Learned estimates of DFT results (not simulated directly):

Compound; Functional; Remark; DC dielectric constant
non-crystalline Hf₁₆Zr₉.₃Si₈O₆₆.₇; ML-DFT-r2SCAN; a learned potential made the glass; 15
non-crystalline Zr–Ti–W–O (19.2 at.% Zr, 9 at.% Ti, 3.8 at.% W and 67.9 at.% O); ML-DFT-r2SCAN; a learned potential made the glass; 23
non-crystalline MoSiBO (atomic ratio Mo:Si:B:O = 33:42:15:10, density 2.405 g/cm³); ML-DFT-r2SCAN; a learned potential made the glass; 18
non-crystalline Zn–Hf–Si–O (28.2 at.% Zn, 8.5 at.% Hf, 6 at.% Si and 57.3 at.% O); ML-DFT-r2SCAN; a learned potential made the glass; 13
non-crystalline Si–Zr–O–N (31.7 at.% Si, 3.5 at.% Zr, 53.1 at.% O and 11.7 at.% N); ML-DFT-r2SCAN; a learned potential made the glass; 5.5
amorphous Si45Ca32P23 oxide; ML-DFT-r2SCAN; a learned potential made the glass; 6.6
non-crystalline Al₂₅.₂Ga₁₄.₈O₆₀; ML-DFT-r2SCAN; a learned potential made the glass; 10
non-crystalline HfSe (atomic ratio Hf:Se = 5:95); ML-DFT-r2SCAN; a learned potential made the glass; 9